Ge5O8 (C2, No. 5)
functional: ML-r²SCAN+U
hole mass: 1.87 m_e

C6GeHf (P6_3mc, No. 186)
functional: an ML model of a calculation of effective masses (r²SCAN on HSE06's structure, without spin-orbit coupling)
mean hole mass: 0.94 mₑ

Ba3BiMo2O9 (P-3m1)
functional: ML-r²SCAN+U
hole mass: 1.49 m_e

B6ClNa2O10Rb (P2_12_12_1, No. 19)
functional: ML-r2SCAN
hole mass: 18.5 m_e

Nd3O6Y (Cmc2_1, No. 36)
functional: ML-r2SCAN
hole mass: 3.05 m_e

Bi5GaS10Se5Sr6 (Cmc2_1, No. 36)
functional: ML-r²SCAN+rVV10
hole mass: 0.97 m_e

As3CoO12Y4 (P-1, No. 2)
functional: ML-r²SCAN+U
hole mass: 6.3 m_e

CrO6SnW (P-1, No. 2)
functional: ML-r²SCAN+U
hole mass: 4.5 m_e

Na2Pb3S6Th (C2/m, No. 12)
functional: ML-r²SCAN+rVV10
hole mass: 0.57 m_e

C13H12BrIn3O3Se (P-1)
functional: ML-r²SCAN+rVV10
hole mass: 6.7 m_e

Hg2InNaS4 (I222, No. 23)
functional: ML-r²SCAN+rVV10
hole mass: 1.23 m_e

BaSi4NiCO8 (P23)
functional: ML-r2SCAN
hole mass: 19.4 m_e

C15H17Ti3O3 (P-1, No. 2)
functional: ML-r²SCAN+rVV10
hole mass: 14.8 m_e

CLa2N2O2 (P-3m1, No. 164)
functional: ML-r2SCAN
hole mass: 3.08 m_e

N6SnSr7 (Pc, No. 7)
functional: ML-HSE06 with spin-orbit coupling where it matters, averaged at 300 K, over all directions
mean hole mass in HSE06: 5.1 mₑ

AlLa2MnO6 (P2_1/c, No. 14)
functional: ML-r2SCAN
hole mass: 2.12 m_e

Na3Li5Cl8 (R-3m)
functional: ML-r2SCAN
hole mass: 2.33 m_e

ordered CsK0.5Na0.5S (Ibam, No. 72)
functional: ML-r²SCAN+rVV10
hole mass: 2.89 m_e

BiTiTaO6 (P-31c)
functional: ML-r2SCAN
hole mass: 0.52 m_e

Cl7KMg2Rb2 (I4/mmm, No. 139)
functional: ML-r²SCAN+rVV10
hole mass: 3.7 m_e

F6NaV (C2/m, No. 12)
functional: ML-r²SCAN+U
hole mass: 9.2 m_e

AlF6Tl (P-31c, No. 163)
functional: ML-r2SCAN
hole mass: 9.1 m_e

YMnO2(BO3) (I41/amd)
functional: ML-r²SCAN+U
hole mass: 2.30 m_e

C28H36O2 (P-1, No. 2)
functional: ML-r²SCAN+rVV10
hole mass: 9.4 m_e

Br19Cs18 (Pc, No. 7)
functional: ML-r²SCAN+rVV10
hole mass: 10.3 m_e

C2F6N2O6Si (P-3m1, No. 164)
functional: ML-r²SCAN+rVV10
hole mass: 14.8 m_e

K3NaH4 (I4/mmm)
functional: ML-r²SCAN+rVV10
hole mass: 1.91 m_e

Cl8H2PaRb (P-1, No. 2)
functional: ML-r²SCAN+rVV10
hole mass: 5.7 m_e

BaNbO6U (P-31c, No. 163)
functional: ML-r²SCAN+U
hole mass: 28.2 m_e

C4CoLiO4 (P-43m, No. 215)
functional: ML-r2SCAN
hole mass: 19.2 m_e

Ga5GeS7Se (Pnnm, No. 58)
functional: ML-r²SCAN+rVV10
hole mass: 2.60 m_e

Nb3SF7 (Cm)
functional: ML-r²SCAN+rVV10
hole mass: 7.2 m_e